A fitted model's guesses for materials that may not exist (not simulated directly)

With ML-r²SCAN, we obtain for CaMgPdSn$_2$ [I-4m2] a fraction of daylight transmitted by a 10-nm-thick film of 30.0 %.

With ML-r²SCAN, we obtain for ordered AcCu$_2$Ge$_{1.5}$Si$_{0.5}$ [P-4m2] a fraction of daylight transmitted by a 10-nm-thick film of 28.0 %.

With ML-r²SCAN, we obtain for CaGa$_2$InAl [Cmcm] a fraction of daylight transmitted by a 10-nm-thick film of 13.5 %.

Calculations on La$_3$AgGa$_8$ [R3m] with ML-r²SCAN yield a fraction of daylight transmitted by a 10-nm-thick film of 15.6 %.

With ML-r²SCAN, we obtain for Lu$_2$Mg$_2$Fe [I4/mmm] a fraction of daylight transmitted by a 10-nm-thick film of 25.9 %.

With ML-r²SCAN, we obtain for Tc$_5$Ca [Immm] a fraction of daylight transmitted by a 10-nm-thick film of 12.9 %.

With ML-r²SCAN, we obtain for Na2CuZn3Ga4 [P-4m2] a fraction of daylight transmitted by a 10-nm-thick film of 27.3 %.

With ML-r²SCAN, we obtain for Zr$_5$Ti$_2$Ge$_2$RuRh$_4$ [Amm2] a fraction of daylight transmitted by a 10-nm-thick film of 19.6 %.

Calculations on ordered CoIrGe$_{0.5}$Si$_{0.5}$ [P2] with ML-r²SCAN yield a fraction of daylight transmitted by a 10-nm-thick film of 22.3 %.

With ML-r²SCAN, we obtain for Nb$_{14}$InTa [Cmmm] a fraction of daylight transmitted by a 10-nm-thick film of 22.0 %.

With ML-r²SCAN, we obtain for ordered NbGa$_{0.5}$In$_{0.5}$ [I4/mmm] a fraction of daylight transmitted by a 10-nm-thick film of 22.5 %.

Calculations on CaAu2Ge2 [I4/mmm] with ML-r²SCAN yield a fraction of daylight transmitted by a 10-nm-thick film of 31.9 %.

With ML-r²SCAN, we obtain for YRh$_2$AuC [P2$_1$/c] a fraction of daylight transmitted by a 10-nm-thick film of 23.3 %.

Calculations on SrCaTa2Ag6Pt2 [C2/m] with ML-r²SCAN yield a fraction of daylight transmitted by a 10-nm-thick film of 29.0 %.

Calculations on ZrNb$_3$Mn$_2$ [P4/mmm] with ML-r²SCAN yield a fraction of daylight transmitted by a 10-nm-thick film of 16.8 %.

Calculations on Cu3Ga [Pmmn] with ML-r²SCAN yield a fraction of daylight transmitted by a 10-nm-thick film of 48.4 %.

Calculations on MgPd$_6$In$_8$ [R-3] with ML-r²SCAN yield a fraction of daylight transmitted by a 10-nm-thick film of 23.3 %.

With ML-r²SCAN, we obtain for CaSn3Rh2 [P6/mmm] a fraction of daylight transmitted by a 10-nm-thick film of 27.5 %.

Calculations on HfCo$_4$Au [F-43m] with ML-r²SCAN yield a fraction of daylight transmitted by a 10-nm-thick film of 23.0 %.

Calculations on CoZr$_3$Cu$_4$ [I4/mmm] with ML-r²SCAN yield a fraction of daylight transmitted by a 10-nm-thick film of 26.2 %.

With ML-r²SCAN, we obtain for Sr$_2$AgSn$_3$ [Cm] a fraction of daylight transmitted by a 10-nm-thick film of 21.7 %.

With ML-r²SCAN, we obtain for Ba2Al3AuGe4 [P-4m2] a fraction of daylight transmitted by a 10-nm-thick film of 21.0 %.

Calculations on ZnIr$_2$ [P-3m1] with ML-r²SCAN yield a fraction of daylight transmitted by a 10-nm-thick film of 15.4 %.

With ML-r²SCAN, we obtain for Sr$_2$Mg$_3$Ir$_2$ [C2/m] a fraction of daylight transmitted by a 10-nm-thick film of 34.1 %.

With ML-r²SCAN, we obtain for Sr2RhGe2 [C2/m] a fraction of daylight transmitted by a 10-nm-thick film of 34.5 %.

With ML-r²SCAN, we obtain for MgZr$_5$Ru$_6$ [Immm] a fraction of daylight transmitted by a 10-nm-thick film of 21.6 %.

Calculations on YRh$_3$ [P6$_3$/mmc] with ML-r²SCAN yield a fraction of daylight transmitted by a 10-nm-thick film of 17.1 %.

With ML-r²SCAN, we obtain for DyNbSn$_2$ [P4/nmm] a fraction of daylight transmitted by a 10-nm-thick film of 23.8 %.

With ML-r²SCAN, we obtain for AlV8B3TeO3 [P4/mmm] a fraction of daylight transmitted by a 10-nm-thick film of 24.6 %.

Calculations on MgVSb$_4$ [Pm] with ML-r2SCAN+rVV10 yield a fraction of daylight transmitted by a 10-nm-thick film of 16.5 %.

Calculations on VIr [P4/mmm] with ML-r²SCAN yield a fraction of daylight transmitted by a 10-nm-thick film of 9.6 %.

Calculations on CaMg3Rh2 [Cmcm] with ML-r²SCAN yield a fraction of daylight transmitted by a 10-nm-thick film of 35.3 %.